Estimates for ideal, clean interfaces

Within ML-predicted r²SCAN+rVV10, ScRh₃(111) (Pm3̄m) on a NbN(101̄0) (P6̄m2) substrate is found to have a work of separation (WoS) of 3.07 J m-2. Within ML-predicted r²SCAN+rVV10, LaLuO₃(100) (Pnma) on a SrBi₂O₄(100) (C2/m) substrate is found to have a work of separation (WoS) of 0.76 J m-2. Within ML-predicted r²SCAN+rVV10, CuAu(101) on MgCO₃(101̄4) (remark: this method failed a lab check: a work of adhesion's change between two substrates) is found to have an interfacial cleavage energy of 0.57 J m-2. Sr₂B₂O₅(001) (P2₁/c) on a CeO₂(110) (Fm3̄m) substrate was studied in ML-predicted r²SCAN+rVV10, where its work of separation (WoS) equals 1.92 J m-2. Within ML-predicted r²SCAN+rVV10, Hf(101̄1) (P6₃/mmc) on an Al₄C₃(0001) (R3̄m) substrate (remark: this method failed a lab check: work of separation) is found to have a work of separation (WoS) of 2.72 J m-2. P4/mmm FeNi(101) on I4/mcm CuAl2(110) was studied in ML-predicted r²SCAN+rVV10, where its work of separation (WoS) equals 3.8 J m-2. Within ML-predicted r²SCAN+rVV10, P-43m Cu3TaTe4(100) on P-4m2 AlGaAs2(100) [zincblende (110)] is found to have a work of separation (WoS) of 0.5 J m-2. PtGe₂(010) (Pnnm) on a BN(0001) (P6₃/mmc) substrate was studied in ML-predicted r²SCAN+rVV10 (remark: this method failed a lab check: work of separation), where its work of separation (WoS) equals 0.33 J m-2. Mo₅Si₃(110) (I4/mcm) on a ZnSnAs₂(110) (I4̄2d) substrate was studied in ML-predicted r²SCAN+rVV10 (remark: this method failed a lab check: work of separation), where its work of separation (WoS) equals 2.65 J m-2. Within ML-predicted r²SCAN+rVV10, ZrRu(110) (Pm3̄m) on a GaP(110) (F4̄3m) substrate (remark: this method failed a lab check: work of separation) is found to have a work of separation (WoS) of 2.86 J m-2. P63/mmc MnSb(10-10) on I4/m Nb5Se4(100) was studied in ML-predicted r²SCAN+rVV10, where its work of separation (WoS) equals 0.98 J m-2. LiC(112) (Immm) on an As₂Se₃(010) (P2₁/c) substrate was studied in ML-predicted r²SCAN+rVV10, where its work of separation (WoS) equals 0.3 J m-2. LaMg(110) (Pm3̄m) on a Ru(101̄1) (P6₃/mmc) substrate was studied in ML-predicted r²SCAN+rVV10, where its work of separation (WoS) equals 3.56 J m-2. Pnma LaGaO3(110) on Cmc21 Mg2PN3(100) was studied in ML-predicted r²SCAN+rVV10, where its work of separation (WoS) equals 1.7 J m-2. Within ML-predicted r²SCAN+rVV10, TiSi₂(010) (Cmcm) on a ZrO₂(110) (Fm3̄m) substrate (remark: this method failed a lab check: work of separation) is found to have a work of separation (WoS) of 2.69 J m-2. Within ML-predicted r²SCAN+rVV10, Fm-3m InTe(100) on Fd-3m TiW(100) [bcc (100)] is found to have a work of separation (WoS) of 2.51 J m-2. YRh₂(111) (Fd3̄m) on a MgAg(111) (Pm3̄m) substrate was studied in ML-predicted r²SCAN+rVV10, where its work of separation (WoS) equals 2.89 J m-2. MgAl₂C₂(0001) (P3̄m1) on a Na₂HgO₂(001) (I4/mmm) substrate was studied in ML-predicted r²SCAN+rVV10, where its work of separation (WoS) equals 0.62 J m-2. FePt(001) (P4/mmm) on a CaSnO₃(010) (Pnma) substrate was studied in ML-predicted r²SCAN+rVV10 (remark: this method failed a lab check: work of separation), where its work of separation (WoS) equals 2.52 J m-2. IrGe₄(0001) (P3₁21) on a Pd₇Se₄(110) (P2₁2₁2) substrate was studied in ML-predicted r²SCAN+rVV10, where its work of separation (WoS) equals 2.44 J m-2. Within ML-predicted r²SCAN+rVV10, P6/mmm AlB2(0001) on P63/mcm Hf5Ge3(0001) is found to have a work of separation (WoS) of 3.57 J m-2. Sb₂Te(0001) (P3̄m1) on a MgBr₂(0001) (P3̄m1) substrate was studied in ML-predicted r²SCAN+rVV10 (remark: this method failed a lab check: work of separation), where its work of separation (WoS) equals 0.18 J m-2. Within ML-predicted r²SCAN+rVV10, LaInO₃(110) (Pnma) on a CaCd₂P₂(0001) (P3̄m1) substrate is found to have a work of separation (WoS) of 0.86 J m-2. Within ML-predicted r²SCAN+rVV10, FeRh(110) (Pm3̄m) on a Cd(101̄0) (P6₃/mmc) substrate is found to have a work of separation (WoS) of 2.41 J m-2.